Surrogate-model predictions

| compound | space group | case | theory | remark | result |
|---|---|---|---|---|---|
| rutile (TiO2) | - | single Fe interstitial immediately neighbouring Zr on the Ti sublattice | ML-predicted HSE06 | shallow levels aren't counted | position of the +3/+2 level above the VBM 1.1 eV |
| cubic Y2O3 | - | complex of Fe on the Y sublattice and N substituting for O at nearest-neighbour separation | surrogate HSE06 | - | energy released by the reaction Fe_Y(0) + N_O(+4) → Fe_Y–N_O(+4) 1.45 eV |
| zinc-blende ZnSe | - | C on Se's site next to N on Se's site | ML-estimated HSE06 | - | fixed-charge binding energy for C_Se(-2) + N_Se(-1) → C_Se–N_Se(-3) -0.59 eV |
| AlN | P63mc | Ti_int(0), wurtzite | ML-HSE06 | - | long-range migration barrier 1.92 eV |